Predictions of a model fitted to DFT for real and hypothetical materials (not calculations)

[ML-DFT-r2SCAN] trigonal BaNb2GeO8 in P-3, #147: total infrared intensity = 10957 km/mol
[ML-r²SCAN+U+rVV10 and HSE06] triclinic In2Cr3Cl8 in P-1, #2: total infrared intensity = 1949 km/mol
[ML-DFT-r2SCAN] tetragonal Ca3WN4 in I-4, #82: total infrared intensity = 7880 km/mol
[ML-r²SCAN+rVV10 and r²SCAN] tetragonal AgMg2GaTe4 in I-42m, #121: total infrared intensity = 1511 km/mol
[ML-DFT-r2SCAN] cubic TiSe3O8 in Ia-3, #206: total infrared intensity = 17608 km/mol
[ML-r²SCAN+rVV10 and r²SCAN] tetragonal Ag2GaAlTe4 in P4/mbm, #127: total infrared intensity = 1412 km/mol
[ML-r²SCAN+U and HSE06] rhombohedral MnGe(SO4)3 in R3c, #161: total infrared intensity = 12326 km/mol
[ML-r²SCAN and HSE06] monoclinic La2MgRuO6 in P21/c, #14: total infrared intensity = 9509 km/mol
[ML-r²SCAN+rVV10 and r²SCAN] tetragonal Sr3TiZn6CuSe11 in I-42m, #121: total infrared intensity = 3604 km/mol
[ML-DFT-r2SCAN] monoclinic Cd4Nb2O9 in P21, #4: total infrared intensity = 16026 km/mol
[ML-r²SCAN+rVV10 and r²SCAN] rhombohedral Al7I10 in R32, #155: total infrared intensity = 2706 km/mol
[ML-DFT-r2SCAN] M-fergusonite TmNbO4: total infrared intensity = 6267 km/mol